Machine-learning estimates, not calculations

Q: What does ML-r²SCAN+rVV10 give for Ir(111) on HfN(110) (rock salt structure) (remark: this method has passed no lab check, and failed one on pairs that react)?
A: The interfacial cleavage energy is 4.26 J/m^2.

Q: What does ML-r²SCAN+rVV10 give for Tc(0001) covered by Pt$_3$Ge(101)?
A: The work of separation (WoS) is 4.58 J/m^2.

Q: What does ML-r²SCAN+rVV10 give for tetragonal BaTiO$_3$(210) covered by Ta$_2$Si(101) (remark: this method failed a lab check: work of separation)?
A: The work of separation (WoS) is 2.32 J/m^2.

Task: estimate the ML-r²SCAN+rVV10 result for Pm-3m HoHg(100) on I-42m Zr3GeO8(001) (remark: this method failed a lab check: work of separation).
Answer: work of separation (WoS) 3.62 J/m^2

Task: estimate the ML-r²SCAN+rVV10 result for Pnnm CrB4(100) on Fm-3m LiF(100) (remark: this method failed a lab check: work of separation).
Answer: work of separation (WoS) 1.1 J/m^2

Q: What does ML-r²SCAN+rVV10 give for Hf$_2$Si(001) covered by TmIn$_3$(100)?
A: The work of separation (WoS) is 3.14 J/m^2.

Task: estimate the ML-r²SCAN+rVV10 result for I4/mmm In(101) on P4/nmm SrTiN2(001) (remark: this method failed a lab check: work of separation).
Answer: work of separation (WoS) 0.78 J/m^2

Q: What does ML-r²SCAN+rVV10 give for P-3m1 CaZn2As2(10-11) on P21/c Ba2Bi2O5(100)?
A: The work of separation (WoS) is 0.74 J/m^2.

Q: What does ML-r²SCAN+rVV10 give for K$_2$SiF$_6$(110) covered by Nb(110) (remark: this method failed a lab check: work of separation)?
A: The work of separation (WoS) is 0.47 J/m^2.

Q: What does ML-r²SCAN+rVV10 give for Pt(100) covered by Nb$_3$Si(100)?
A: The work of separation (WoS) is 5.69 J/m^2.

Q: What does ML-r²SCAN+rVV10 give for SiO$_2$(001) [I$\bar{4}$2d] covered by NdSb(100) (remark: this method failed a lab check: work of separation)?
A: The work of separation (WoS) is 1.62 J/m^2.

Task: estimate the ML-r²SCAN+rVV10 result for BaSrTi$_2$O$_6$(100) [perovskite (110)] covered by BaMgF$_4$(010).
Answer: work of separation (WoS) 0.78 J/m^2

Q: What does ML-r²SCAN+rVV10 give for Cmcm NiB(111) on P-3m1 PtSe2(0001)?
A: The work of separation (WoS) is 0.73 J/m^2.

Task: estimate the ML-r²SCAN+rVV10 result for Fe(110) on C(001) (diamond structure) (remark: this method failed its lab check).
Answer: interfacial cleavage energy 3.7 J/m^2

Task: estimate the ML-r²SCAN+rVV10 result for Al$_3$Sc(111) in contact with C(111) (diamond type) (remark: this method failed its lab check).
Answer: interfacial cleavage energy 1.24 J/m^2

Q: What does ML-r²SCAN+rVV10 give for MgRh$_2$O$_4$(110) covered by CrB(010) (remark: this method failed a lab check: work of separation)?
A: The work of separation (WoS) is 3.75 J/m^2.

Task: estimate the ML-r²SCAN+rVV10 result for YB$_{12}$(111) covered by TiTc(111).
Answer: work of separation (WoS) 5.26 J/m^2

Task: estimate the ML-r²SCAN+rVV10 result for NbAs(001) covered by Mo$_2$N(101).
Answer: work of separation (WoS) 4.73 J/m^2

Task: estimate the ML-r²SCAN+rVV10 result for AgMg(110) in contact with TiAl-terminated antiperovskite-type Ti$_3$AlN(111) (remark: this method has passed no lab check, and failed one on pairs that react).
Answer: interfacial cleavage energy 2.63 J/m^2

Q: What does ML-r²SCAN+rVV10 give for BaMg$_2$Sb$_2$(10$\bar{1}$1) covered by ZnAs(010)?
A: The work of separation (WoS) is 0.83 J/m^2.

Task: estimate the ML-r²SCAN+rVV10 result for BaZrO$_3$(100) covered by Sr$_2$NI(0001).
Answer: work of separation (WoS) 0.25 J/m^2

Task: estimate the ML-r²SCAN+rVV10 result for Th$_3$N$_4$(0001) covered by Nb$_4$AlC$_3$(0001) (remark: this method failed a lab check: work of separation).
Answer: work of separation (WoS) 2.62 J/m^2

Task: estimate the ML-r²SCAN+rVV10 result for TiAl(101) covered by ZrIr$_3$(100).
Answer: work of separation (WoS) 5.75 J/m^2

Task: estimate the ML-r²SCAN+rVV10 result for PdGa(110) covered by CoAl(110).
Answer: work of separation (WoS) 3.23 J/m^2

Task: estimate the ML-r²SCAN+rVV10 result for Os(10$\bar{1}$1) covered by Ni$_3$N(10$\bar{1}$1).
Answer: work of separation (WoS) 5.21 J/m^2

Q: What does ML-r²SCAN+rVV10 give for P42/mnm IrO2(100) on Cmcm ScSi(010)?
A: The work of separation (WoS) is 4.21 J/m^2.

Q: What does ML-r²SCAN+rVV10 give for P4/mmm MnAl(001) on Fm-3m NaCl(100) (remark: this method failed a lab check: work of separation)?
A: The work of separation (WoS) is 0.47 J/m^2.

Task: estimate the ML-r²SCAN+rVV10 result for Nd$_2$O$_2$Se(0001) covered by Cs$_2$Se$_3$(110).
Answer: work of separation (WoS) 0.49 J/m^2

Task: estimate the ML-r²SCAN+rVV10 result for PtSb(10$\bar{1}$1) covered by Be(10$\bar{1}$1).
Answer: work of separation (WoS) 3.06 J/m^2

Task: estimate the ML-r²SCAN+rVV10 result for Ba$_2$ZnAs$_2$(010) covered by Ni$_2$In$_3$(01$\bar{1}$1) (remark: this method failed a lab check: work of separation).
Answer: work of separation (WoS) 0.88 J/m^2

Q: What does ML-r²SCAN+rVV10 give for CuInSe$_2$(110) covered by RbLuSe$_2$(0001)?
A: The work of separation (WoS) is 0.28 J/m^2.

Task: estimate the ML-r²SCAN+rVV10 result for Ba$_2$BiSbO$_6$(01$\bar{1}$2) covered by NiMnSb(110) (remark: this method failed a lab check: work of separation).
Answer: work of separation (WoS) 1.21 J/m^2